Compound  Theory  Remark  Conduction band step from the semiconductor to the insulator [eV]
amorphous Zn0.7Y0.3O0.7N0.3 on InGaAs2  ML-r2SCAN with hybrid band edges  a learned potential made the glass; this method failed a lab check  0.86
amorphous Hf0.7Sc0.3O1.5 on GaN  ML-r2SCAN with hybrid band edges  a learned potential made the glass; this method failed a lab check  1.70
amorphous Mg2Y2O5 on SiGe3  ML-r2SCAN with hybrid band edges  a learned potential made the glass; this method failed a lab check  2.25
amorphous B0.9Al0.1O1.29N0.14 on 4H-SiC  ML-r2SCAN with hybrid band edges  a learned potential made the glass; this method failed a lab check  3.22
amorphous Nd2O3 on InAs  ML-r2SCAN with hybrid band edges  a learned potential made the glass; this method failed a lab check; 4f levels left out  2.98
amorphous Ge0.5Mg0.5O1.29N0.14 on 3C-SiC  ML-r2SCAN with hybrid band edges  a learned potential made the glass; this method failed a lab check  1.43
amorphous Er0.7Ti0.3O1.65 on 1L-WS2  ML-r2SCAN with hybrid band edges  a learned potential made the glass; this method failed a lab check; 4f levels left out  2.33
amorphous In0.8Y0.2O1.5 on GaSb  ML-r2SCAN with hybrid band edges  a learned potential made the glass; this method failed a lab check  -0.55